{"formula": "Bi2LaAc3O2", "sg": "P4/nmm", "xc": "ML-PBEsol", "room-temperature resistivity [μΩ·cm]": 47}